Within ML-r²SCAN and r²SCAN+rVV10, CsBiTe2 (P-3m1) is found to have an ε_inf of 10.

BaSrZr2O6 (P-1) was studied in ML-r2SCAN meta-GGA, where its ε_inf equals 4.1.